ML-r2SCAN predicts that Ba1 O5 Pd1 V1 (space group P$\bar{1}$) (calculated at 300 K) has an isotopically pure lattice thermal conductivity of 3.6 W/(m K).
ML-r²SCAN+rVV10 predicts that Ag1 Cu2 Nb1 Te4 (space group P$\bar{4}$2m) (temperature: 300) has a mean lattice thermal conductivity with one isotope of each element at 300 K by the Boltzmann equation in r2SCAN of 4.2 W/(m K).